# Estimates from a network trained on simulations for materials that may not exist (not calculations)

Q: What does ML-r²SCAN with hybrid band edges give for Hf₀.₈Y₀.₂O₁.₉ on top of single-layer WSe₂ (remark: a learned potential made the glass; this method failed a lab check)?
A: The ΔE_c (Hf₀.₈Y₀.₂O₁.₉ relative to WSe₂) is 1.81 eV.